{"compound": "HgMn₂Se₄", "space_group": "No. 141", "method": "ML-r2SCAN meta-GGA", "elastic modulus (E) [GPa]": 37.0}
{"compound": "Ca3Pd4Ge4", "space_group": "I-43m", "method": "ML-r2SCAN meta-GGA", "imaginary part of the interband dielectric function at 2 eV": 14.7}
{"compound": "HfZrHg", "space_group": "No. 123", "method": "ML-r2SCAN meta-GGA", "elastic modulus c33 [GPa]": 135}
{"compound": "In2TeSe5", "space_group": "R3m", "method": "ML-r2SCAN+rVV10", "hole DOS effective mass [mₑ]": 2.27}
{"compound": "LiLaGa₂C₈N₁₄", "space_group": "No. 11", "method": "ML-r2SCAN+rVV10", "hole DOS effective mass [mₑ]": 5.2}
{"compound": "Ge₃Pd₄Al", "space_group": "No. 123", "method": "ML-r2SCAN meta-GGA", "density of states at the Fermi level [per eV per atom]": 0.349}
{"compound": "ScTe₃Y₁₂", "space_group": "No. 123", "method": "ML-r2SCAN meta-GGA", "wavelength of the reflectance dip [nm]": 458}
{"compound": "RbY₃In₂Se₆", "space_group": "No. 2", "method": "ML-HSE06 hybrid DFT", "estimated direct gap Eg^dir [eV]": 2.11}
{"compound": "Ru9AuGa2", "space_group": "Immm", "method": "ML-r2SCAN meta-GGA", "bare intraband plasma frequency ħω_p [eV]": 4.32}
{"compound": "Ca₄Zn₃In", "space_group": "No. 139", "method": "ML-r2SCAN meta-GGA", "mean interband ε″ (800–2500 nm)": 17.9}
{"compound": "NaKNpI₆", "space_group": "No. 163", "method": "ML-r2SCAN+rVV10 shifted to the HSE06 gap", "estimated optical absorption onset relative to Eg [eV]": 0.078}
{"compound": "Ca₃NiAl₃Sn₂", "space_group": "No. 189", "method": "ML-r2SCAN meta-GGA", "atomic volume [A^3/atom]": 22.1}